Estimates for ideal, clean interfaces

ML-r2SCAN+rVV10 predicts that I4_122 CdAs2(100) grown on P4_12_12 TeO2(100) has a work of interfacial separation of 1 J/m^2.
ML-r2SCAN+rVV10 predicts that the La(001)–RhSi(110) (FeSi type) interface (remark: this method has passed no lab check, and failed one on pairs that react) has a work of separation (WoS) of 2.9 J/m^2.
ML-r2SCAN+rVV10 predicts that P6_3/mmc AuSn(0001) grown on P6_3/mmc MnBi(10-10) has a work of interfacial separation of 1.6 J/m^2.
ML-r2SCAN+rVV10 predicts that I-4 Ti3Ge(110) on Im-3m Li(110) has a work of interfacial separation of 1.7 J/m^2.
ML-r2SCAN+rVV10 gives Pm-3m ZrRh3(110) grown on Pmmn Cu3Al(001) a work of interfacial separation of 3.8 J/m^2.
ML-r2SCAN+rVV10 predicts that Pm-3m NiAl(110) grown on Pnnm Ti2Se(100) has a work of interfacial separation of 2.6 J/m^2.
ML-r2SCAN+rVV10 predicts that F-43m SiC(111)B grown on F-43m TmNiSb(110) has a work of interfacial separation of 2.8 J/m^2.
ML-r2SCAN+rVV10 gives Pnma Ni2Si(001) on P-31m CdAs2O6(10-10) (remark: this method failed a lab check: work of separation) a work of interfacial separation of 3.1 J/m^2.
ML-r2SCAN+rVV10 predicts that Pm-3m Sr3BiN(110) grown on R-3m B6As(10-11) has a work of interfacial separation of 1.2 J/m^2.
ML-r2SCAN+rVV10 predicts that the Ag(001)–In2O3(01−12) (corundum structure) interface (remark: this method failed a lab check: a work of adhesion's change between two substrates) has a work of separation (WoS) of 1.3 J/m^2.
ML-r2SCAN+rVV10 predicts that P4_2/mnm CrO2(100) grown on P4/nmm SnO(001) (remark: this method failed a lab check: work of separation) has a work of interfacial separation of 0.5 J/m^2.
ML-r2SCAN+rVV10 predicts that Pbam Ru5Si3(100) grown on Cmc2_1 MoP2(010) has a work of interfacial separation of 3.4 J/m^2.